# Output of a DFT surrogate for materials that may not exist (not simulated directly)

Ta2Nb2IrRu3 in No. 225 by ML-DFT-r2SCAN => largest on-site spin moment (sphere-integrated) 0.41 Bohr magnetons
Cs2LiRhBr6 in No. 164 by ML-r2SCAN+rVV10 shifted to the HSE06 gap => direct absorption edge (α = 1 μm⁻¹) 3.13 eV
C12H16As2 in No. 4 by ML-r2SCAN+rVV10 => E_coh 4.53 eV atom⁻¹
LaNiRh in No. 74 by ML-DFT-r2SCAN => 66 component of the elastic stiffness tensor in Voigt notation 27.7 GPa